The (001) surface of triclinic OsP4 (space group #2) was studied in ML-BEEF-vdW, on RPBE's structures, where its adsorption energy of CO by BEEF-vdW equals -1.47 eV.
Within ML-RPBE, the (011) surface of SbMnHfSe4 (space group Imma) is found to have an adsorption energy of N by RPBE of 0.91 eV.
The (10-10) surface of trigonal Cu2Mg7S8 (space group #164) was studied in an ML model of the study of adsorption in HSE06 (starting from r²SCAN+rVV10's structures), where its adsorption energy of O by HSE06 equals 1.27 eV.
Within ML-r²SCAN, the (11-20) surface of rhombohedral Ta6Cu4C3O7 (space group #160) is found to have an adsorption energy of H by r2SCAN of -0.91 eV.
Within ML-RPBE, the (3-2-11) surface of trigonal La21NbAl56W (space group #147) is found to have an adsorption energy of N by RPBE of -1.48 eV.
Within ML-RPBE, the (001) surface of tetragonal Co3Rh4Ir2Pt6 (space group #139) is found to have an adsorption energy of O by RPBE of 1.81 eV.
Within ML-RPBE, the (121) surface of tetragonal Sr5Mg4In4 (space group #87) is found to have an adsorption energy of CO by RPBE of -0.70 eV.
The (100) surface of PtSbSe (space group P213) was studied in ML-RPBE, where its adsorption energy of OH by RPBE equals 0.51 eV.